ML estimates for known or invented materials (not first-principles results)

Calculations on orthorhombic La₃Mn₃Ba₂ (space group Cmcm) with ML-r²SCAN yield a reflectivity (650 nm) of 58 %. With ML-r2SCAN+rVV10, we obtain for CdBi4S7 (space group C2/m) a density of 6.5 g cm⁻³. Calculations on hexagonal Ca₅In₄Ag₅Ge₃Pd₄ (space group P6₃/m) with ML-r²SCAN yield a volume-normalized absorption cross section of a small nanosphere in water (700–1350 nm) of 5.5 μm²/μm³. Calculations on YRh2Zn2 (space group I4/mmm) with ML-r²SCAN yield a lowest plasma frequency ω_p of 4.1 eV. Calculations on CaAu2P4 (space group Fddd) with ML-r²SCAN yield an electronic polarizability α_e of 27 Å³ per formula unit. With ML-r²SCAN, we obtain for BaSc2GaSn (space group P4/nmm) an ε″ (interband, 3 eV) of 11. Calculations on monoclinic Ti₃CdBr₁₁ (space group P2/c) with ML-r2SCAN+rVV10 and r2SCAN yield a total infrared absorption intensity of 2609 km/mol. With ML-r²SCAN, we obtain for monoclinic La₂WO₆ (space group P2/c) (calculated at 300 K) a κ_L of 2.6 W m-1 K-1.